# Learned estimates of DFT results for materials that may not exist (not simulated directly)

PbCaO$_{2}$ (P2$_{1}$/c) by ML-r2SCAN+rVV10 shifted to the HSE06 gap → efficiency of an ideal solar cell 0.5 μm thick by direct absorption 3 %
Tc$_{2}$CaBa$_{3}$N$_{6}$ (P$\bar{3}$m1) by ML-r2SCAN shifted to the HSE06 gap → efficiency of an ideal solar cell 0.5 μm thick by direct absorption 10 %